rhombohedral Ba₂PCl(101̄4)/orthorhombic ScAlN₂(100) [wurtzite (11-20)]; ML-r²SCAN+rVV10 with HSE06 band edges; valence-band offset (Ba₂PCl minus ScAlN₂) 0.92 eV